Q: What does ML-HSE06 + SOC give for GaSb/In0.625Ga0.375As0.9375P0.0625 on InP(110) (remark: this method failed a lab check)?
A: The CBO (In0.625Ga0.375As0.9375P0.0625 relative to GaSb) is -0.7 eV.

Q: What does ML-HSE06 + SOC give for the junction between InxGa1−xAs (x = 0.5) and InP1−xSbx (x = 0.3125) grown on In0.625Al0.375As(001) (remark: this method failed a lab check)?
A: The CBO (InP0.6875Sb0.3125 relative to In0.5Ga0.5As) is 0.2 eV.

Task: estimate the ML-HSE06 + SOC result for the junction between CdxMg1−xS (x = 0.125) and Al0.5625Ga0.4375As0.9375Sb0.0625 grown on InP(001) (remark: this method failed a lab check).
Answer: CBO (Al0.5625Ga0.4375As0.9375Sb0.0625 relative to Cd0.125Mg0.875S) -0.1 eV

Task: estimate the ML-HSE06 + SOC result for the junction between CdS1−xSex (x = 0.125) and Al0.375Ga0.625As0.5625Sb0.4375 grown on InP(001) (remark: this method failed a lab check).
Answer: CBO (Al0.375Ga0.625As0.5625Sb0.4375 relative to CdS0.875Se0.125) 0.8 eV

Q: What does ML-HSE06 + SOC give for the junction between AlxGa1−xAs (x = 0.625) and InxAl1−xP (x = 0.5625) grown on GaAs(001) (remark: this method failed a lab check)?
A: The CBO (In0.5625Al0.4375P relative to Al0.625Ga0.375As) is -0.1 eV.

Task: estimate the ML-HSE06 + SOC result for the junction between InxGa1−xAs (x = 0.8125) and Cd0.4375Mg0.5625S0.8125Se0.1875 grown on GaP(001) (remark: this method failed a lab check).
Answer: CBO (Cd0.4375Mg0.5625S0.8125Se0.1875 relative to In0.8125Ga0.1875As) 0.4 eV

Task: estimate the ML-HSE06 + SOC result for the junction between InxAl1−xAs (x = 0.4375) and AlAs1−xSbx (x = 0.875) grown on GaSb(110) (remark: this method failed a lab check).
Answer: CBO (AlAs0.125Sb0.875 relative to In0.4375Al0.5625As) 0.9 eV

Task: estimate the ML-HSE06 + SOC result for the junction between GaAs1−xSbx (x = 0.625) and GaAs1−xSbx (x = 0.5) grown on GaSb(001) (remark: this method failed a lab check).
Answer: CBO (GaAs0.5Sb0.5 relative to GaAs0.375Sb0.625) 0.0 eV

Q: What does ML-HSE06 + SOC give for the junction between AlAs1−xPx (x = 0.125) and In0.0625Al0.4375Ga0.5As grown on Zn0.125Mg0.875S(110) (remark: this method failed a lab check)?
A: The CBO (In0.0625Al0.4375Ga0.5As relative to AlAs0.875P0.125) is 0.3 eV.

Q: What does ML-HSE06 + SOC give for the junction between InxAl1−xAs (x = 0.4375) and AlxGa1−xAs (x = 0.4375) grown on GaAs(001) (remark: this method failed a lab check)?
A: The CBO (Al0.4375Ga0.5625As relative to In0.4375Al0.5625As) is 0.2 eV.

Task: estimate the ML-HSE06 + SOC result for the junction between GaAs and AlAs1−xPx (x = 0.75) grown on GaAs0.4375P0.5625(001) (remark: this method failed a lab check).
Answer: CBO (AlAs0.25P0.75 relative to GaAs) -0.4 eV

Q: What does ML-HSE06 + SOC give for the junction between CdxMg1−xTe (x = 0.6875) and Hg0.3125Mg0.6875Se0.1875Te0.8125 grown on Si0.5Ge0.5(001) (remark: this method failed a lab check)?
A: The CBO (Hg0.3125Mg0.6875Se0.1875Te0.8125 relative to Cd0.6875Mg0.3125Te) is -0.1 eV.

Task: estimate the ML-HSE06 + SOC result for the junction between Ge and Si0.5Ge0.375Sn0.125 grown on Si0.5Ge0.5(110) (remark: this method failed a lab check).
Answer: CBO (Si0.5Ge0.375Sn0.125 relative to Ge) -0.3 eV

Q: What does ML-HSE06 + SOC give for the junction between Si1−xGex (x = 0.5) and Si1−xGex (x = 0.59375) grown on Si0.75Ge0.25(001) (remark: this method failed a lab check)?
A: The CBO (Si0.40625Ge0.59375 relative to Si0.5Ge0.5) is 0.0 eV.

Q: What does ML-HSE06 + SOC give for the junction between In0.25Al0.75As0.4375Sb0.5625 and AlxGa1−xSb (x = 0.5) grown on ZnTe(001) (remark: this method failed a lab check)?
A: The CBO (Al0.5Ga0.5Sb relative to In0.25Al0.75As0.4375Sb0.5625) is 0.1 eV.

Q: What does ML-HSE06 + SOC give for the junction between ZnxCd1−xSe (x = 0.6875) and Al0.75Ga0.25As0.75Sb0.25 grown on GaSb(001) (remark: this method failed a lab check)?
A: The CBO (Al0.75Ga0.25As0.75Sb0.25 relative to Zn0.6875Cd0.3125Se) is 0.5 eV.

Q: What does ML-HSE06 + SOC give for the junction between InxGa1−xAs (x = 0.5) and In0.0625Al0.9375As0.9375P0.0625 grown on In0.0625Ga0.9375As(001) (remark: this method failed a lab check)?
A: The CBO (In0.0625Al0.9375As0.9375P0.0625 relative to In0.5Ga0.5As) is 0.5 eV.

Q: What does ML-HSE06 + SOC give for the junction between In0.5625Al0.4375As0.875P0.125 and InxAl1−xAs (x = 0.5) grown on In0.25Al0.75As(001) (remark: this method failed a lab check)?
A: The CBO (In0.5Al0.5As relative to In0.5625Al0.4375As0.875P0.125) is 0.0 eV.

Q: What does ML-HSE06 + SOC give for the junction between InxGa1−xAs (x = 0.0625) and AlxGa1−xP (x = 0.1875) grown on AlP(001) (remark: this method failed a lab check)?
A: The CBO (Al0.1875Ga0.8125P relative to In0.0625Ga0.9375As) is 0.0 eV.

Q: What does ML-HSE06 + SOC give for the junction between GaSb and MgxZn1−xS (x = 0.375) grown on InP(001) (remark: this method failed a lab check)?
A: The CBO (Mg0.375Zn0.625S relative to GaSb) is -0.1 eV.

Task: estimate the ML-HSE06 + SOC result for the junction between MgS1−xSex (x = 0.5625) and GaP1−xSbx (x = 0.5625) grown on InP(110) (remark: this method failed a lab check).
Answer: CBO (GaP0.4375Sb0.5625 relative to MgS0.4375Se0.5625) -0.3 eV

Task: estimate the ML-HSE06 + SOC result for the junction between Al0.125Ga0.875As0.6875P0.3125 and GaAs grown on GaP(001) (remark: this method failed a lab check).
Answer: CBO (GaAs relative to Al0.125Ga0.875As0.6875P0.3125) 0.0 eV

Q: What does ML-HSE06 + SOC give for the junction between In0.25Al0.1875Ga0.5625As and Cd0.0625Mg0.9375S0.8125Se0.1875 grown on InP(001) (remark: this method failed a lab check)?
A: The CBO (Cd0.0625Mg0.9375S0.8125Se0.1875 relative to In0.25Al0.1875Ga0.5625As) is 0.7 eV.

Task: estimate the ML-HSE06 + SOC result for MgS0.875Te0.125/Si0.125Ge0.875 on In0.125Ga0.875As(110) (remark: this method failed a lab check).
Answer: CBO (Si0.125Ge0.875 relative to MgS0.875Te0.125) -0.5 eV

Q: What does ML-HSE06 + SOC give for the junction between InxGa1−xAs (x = 0.75) and Al0.625Ga0.375As0.4375Sb0.5625 grown on InAs(001) (remark: this method failed a lab check)?
A: The CBO (Al0.625Ga0.375As0.4375Sb0.5625 relative to In0.75Ga0.25As) is 1.1 eV.

Q: What does ML-HSE06 + SOC give for the junction between ZnS1−xTex (x = 0.3125) and InxGa1−xP (x = 0.6875) grown on GaAs(001) (remark: this method failed a lab check)?
A: The CBO (In0.6875Ga0.3125P relative to ZnS0.6875Te0.3125) is -0.3 eV.

Q: What does ML-HSE06 + SOC give for the junction between InAs and In0.625Al0.375As0.875Sb0.125 grown on AlAs0.3125Sb0.6875(001) (remark: this method failed a lab check)?
A: The CBO (In0.625Al0.375As0.875Sb0.125 relative to InAs) is 0.5 eV.

Task: estimate the ML-HSE06 + SOC result for the junction between Si1−xGex (x = 0.90625) and AlxGa1−xAs (x = 0.625) grown on InP(001) (remark: this method failed a lab check).
Answer: CBO (Al0.625Ga0.375As relative to Si0.09375Ge0.90625) 0.5 eV

Q: What does ML-HSE06 + SOC give for In0.9375Ga0.0625P/In0.4375Al0.5625As on In0.25Al0.75As(001) (remark: this method failed a lab check)?
A: The CBO (In0.4375Al0.5625As relative to In0.9375Ga0.0625P) is 0.4 eV.

Task: estimate the ML-HSE06 + SOC result for the junction between HgxCd1−xTe (x = 0.375) and Cd0.3125Mg0.6875S0.125Te0.875 grown on MgTe(001) (remark: this method failed a lab check).
Answer: CBO (Cd0.3125Mg0.6875S0.125Te0.875 relative to Hg0.375Cd0.625Te) 1.0 eV

Q: What does ML-HSE06 + SOC give for the junction between HgxCd1−xTe (x = 0.3125) and CdS1−xTex (x = 0.625) grown on MgSe0.9375Te0.0625(001) (remark: this method failed a lab check)?
A: The CBO (CdS0.375Te0.625 relative to Hg0.3125Cd0.6875Te) is 0.0 eV.

Task: estimate the ML-HSE06 + SOC result for In0.8125Ga0.1875P/Al0.0625Ga0.9375As0.6875P0.125Sb0.1875 on GaAs(110) (remark: this method failed a lab check).
Answer: CBO (Al0.0625Ga0.9375As0.6875P0.125Sb0.1875 relative to In0.8125Ga0.1875P) 0.2 eV